{"compound": "AlMg2AgSe4", "space_group": "I-42m", "system": "Ag_Mg defect", "method": "ML-r2SCAN+rVV10 with HSE06 band edges", "remark": "further charges may be stable", "(0/-1) charge transition level above the VBM [eV]": 1.04}
{"compound": "Al4GeO4", "space_group": "Cmc21", "system": "N on O's site", "method": "ML-DFT-HSE06", "remark": "further charges may be stable", "(0/-1) charge transition level above the VBM [eV]": 1.13}
{"compound": "Ga3O7P", "space_group": "R3m", "system": "Mg_Ga defect", "method": "ML-DD-RSH-CAM", "remark": "further charges may be stable", "(0/-1) charge transition level above the VBM [eV]": 2.70}
{"compound": "Ca2Ge7O16", "space_group": "P-4b2", "system": "Bi_Ge defect", "method": "ML-DFT-HSE06", "remark": "further charges may be stable", "(0/-1) charge transition level above the VBM [eV]": 2.87}
{"compound": "Ga2SrSe4", "space_group": "Fddd", "system": "Ga_Sr defect", "method": "ML-DD-RSH-CAM", "remark": "further charges may be stable", "(0/-1) charge transition level above the VBM [eV]": 1.48}
{"compound": "GaScO3", "space_group": "R3m", "system": "N_O defect", "method": "ML-r2SCAN with HSE06 band edges", "remark": "further charges may be stable", "(0/-1) charge transition level above the VBM [eV]": 2.17}
{"compound": "Ca3Ra3P2N2", "space_group": "P6_3/mmc", "system": "C_N defect", "method": "ML-r2SCAN+rVV10 with HSE06 band edges", "remark": "further charges may be stable", "(0/-1) charge transition level above the VBM [eV]": 1.05}
{"compound": "Ti2Y2O7", "space_group": "Fd-3m", "system": "Zr_Y defect", "method": "ML-DFT-HSE06", "remark": "further charges may be stable", "(0/-1) charge transition level above the VBM [eV]": 3.99}
{"compound": "UAgKS3", "space_group": "Cmcm", "system": "Cd_Ag defect", "method": "ML-DFT-HSE06", "remark": "further charges may be stable", "(0/-1) charge transition level above the VBM [eV]": 1.93}
{"compound": "BiOF", "space_group": "R-3m", "system": "Bi-site vanadium", "method": "ML-r2SCAN with HSE06 band edges", "remark": "further charges may be stable", "(0/-1) charge transition level above the VBM [eV]": 3.44}
{"compound": "Sn2BaCdP4", "space_group": "I-4", "system": "V_P defect", "method": "ML-DFT-HSE06", "remark": "further charges may be stable", "(0/-1) charge transition level above the VBM [eV]": 0.69}
{"compound": "KSb", "space_group": "P2_1/c", "system": "Sn_Sb defect", "method": "ML-DFT-HSE06", "remark": "further charges may be stable", "(0/-1) charge transition level above the VBM [eV]": 0.82}
{"compound": "TlSbMoC4O7", "space_group": "Ibam", "system": "V_O defect", "method": "ML-DFT-HSE06", "remark": "further charges may be stable", "(0/-1) charge transition level above the VBM [eV]": 1.86}
{"compound": "SnTiO3", "space_group": "P2_1/m", "system": "Hf_Ti defect", "method": "ML-r2SCAN+rVV10 with HSE06 band edges", "remark": "further charges may be stable", "(0/-1) charge transition level above the VBM [eV]": 2.89}
{"compound": "MoO3", "space_group": "P21/m", "system": "Y on Mo's site", "method": "ML-r2SCAN+rVV10 with HSE06 band edges", "remark": "further charges may be stable", "(0/-1) charge transition level above the VBM [eV]": 2.07}
{"compound": "UK2O4", "space_group": "I4/mmm", "system": "Ta_U defect", "method": "ML-r2SCAN with HSE06 band edges", "remark": "further charges may be stable", "(0/-1) charge transition level above the VBM [eV]": 1.62}
{"compound": "Si3N4", "space_group": "Fd-3m", "system": "Al_Si defect", "method": "ML-r2SCAN with HSE06 band edges", "remark": "further charges may be stable", "(0/-1) charge transition level above the VBM [eV]": 0.51}
{"compound": "ZrInCuSe3", "space_group": "Cmcm", "system": "Al_Zr defect", "method": "ML-DFT-HSE06", "remark": "further charges may be stable", "(0/-1) charge transition level above the VBM [eV]": 0.00}
{"compound": "La2Ba3Sb4", "space_group": "R3", "system": "C_Sb defect", "method": "ML-r2SCAN with HSE06 band edges", "remark": "further charges may be stable", "(0/-1) charge transition level above the VBM [eV]": 0.34}
{"compound": "W3AlTe6", "space_group": "Imm2", "system": "Zn_Te defect", "method": "ML-DFT-HSE06", "remark": "further charges may be stable", "(0/-1) charge transition level above the VBM [eV]": 0.73}
{"compound": "ZnSiP2", "space_group": "I-42d", "system": "Li_Zn defect", "method": "ML-DFT-HSE06", "remark": "further charges may be stable", "(0/-1) charge transition level above the VBM [eV]": 0.03}
{"compound": "YPO4", "space_group": "I4_1/amd", "system": "V_O defect", "method": "ML-DD-RSH-CAM", "remark": "further charges may be stable", "(0/-1) charge transition level above the VBM [eV]": 8.49}
{"compound": "NbZn2ScN4", "space_group": "Pmn2_1", "system": "Nb_Zn defect", "method": "ML-r2SCAN with HSE06 band edges", "remark": "further charges may be stable", "(0/-1) charge transition level above the VBM [eV]": 3.23}
{"compound": "Al3ScC3", "space_group": "P6_3/mmc", "system": "Li_Al defect", "method": "ML-DFT-HSE06", "remark": "further charges may be stable", "(0/-1) charge transition level above the VBM [eV]": 0.00}
{"compound": "W3Te2Se4", "space_group": "P-6m2", "system": "Ru on W's site", "method": "ML-r2SCAN+rVV10 with HSE06 band edges", "remark": "further charges may be stable", "(0/-1) charge transition level above the VBM [eV]": 0.79}
{"compound": "InAgS2", "space_group": "I-42d", "system": "N_S defect", "method": "ML-r2SCAN with HSE06 band edges", "remark": "further charges may be stable", "(0/-1) charge transition level above the VBM [eV]": 0.68}
{"compound": "Y2GeSeO5", "space_group": "P312", "system": "O_i defect", "method": "ML-DFT-HSE06", "remark": "further charges may be stable", "(0/-1) charge transition level above the VBM [eV]": 0.96}
{"compound": "Bi2Si3O9", "space_group": "P63/m", "system": "Al on Si's site", "method": "ML-DD-RSH-CAM", "remark": "further charges may be stable", "(0/-1) charge transition level above the VBM [eV]": 1.67}
{"compound": "Ba2MgB2O6", "space_group": "R-3m", "system": "K_Ba defect", "method": "ML-DD-RSH-CAM", "remark": "further charges may be stable", "(0/-1) charge transition level above the VBM [eV]": 1.53}
{"compound": "Si3O3N2", "space_group": "Cm", "system": "N_O defect", "method": "ML-r2SCAN with HSE06 band edges", "remark": "further charges may be stable", "(0/-1) charge transition level above the VBM [eV]": 2.11}
{"compound": "Ca5Si2N6", "space_group": "C2/m", "system": "N_i defect", "method": "ML-DFT-HSE06", "remark": "further charges may be stable", "(0/-1) charge transition level above the VBM [eV]": 1.71}